# Estimates from a network trained on simulations for real and hypothetical materials

ML-r²SCAN run on TmMn6Cr5Ge7 in Cm finished: quasi-static Q_LSPR (−ε1/ε2) at 633 nm = 0.00
ML-r²SCAN run on Ba-Ga-Sn compound Ba8GaSn2 in C2/m finished: lowest plasma frequency ωp = 0.91 eV
ML-r²SCAN run on Ba-Mg compound BaMg2 in C2/m finished: lowest plasma frequency ωp = 2.18 eV
ML-r²SCAN run on Sr-Ca-Ag compound Sr3Ca2Ag4 in C2/m finished: ε″ (interband, 1 eV) = 27.4
ML-r²SCAN+rVV10 with HSE06 band edges run on AgGaTeSe in Cc, Sb on Te's site, in the growth that favours it most (remark: further charges may be stable) finished: defect formation energy ΔHD,q (q = -1, EF = EV) = 1.40 eV
ML-r²SCAN run on titanium gold indium antimonide Ti2Au2InSb in I-42d finished: specific heat cv at 298 K = 0.195 kJ/(kg K)
ML-r²SCAN run on Ca-Gd-Th-Ir compound Ca24Gd2ThIr12 in I4/mmm finished: cohesive energy including spin-orbit coupling = 4.00 eV atom⁻¹
ML-r²SCAN run on Ba-Sr-Ca compound Ba6Sr2Ca3 in C2/m finished: lowest plasma frequency ωp = 1.06 eV
ML-r²SCAN shifted to the HSE06 gap + spin-orbit coupling run on caesium calcium bromide (CsCaBr3) in Pnma finished: V-number = 35.4
ML-r²SCAN+U and HSE06 run on barium hafnium molybdenum oxide Ba2HfMoO6 in I4/mmm finished: vibrational frequency with the highest IR intensity = 343 cm-1
ML-r²SCAN run on V15Ag2Pd in R3 finished: volume = 13.9 Å³/atom
ML-r²SCAN run on niobium vanadium oxide NbV2O5 in Cmcm finished: net magnetization = 0.366 T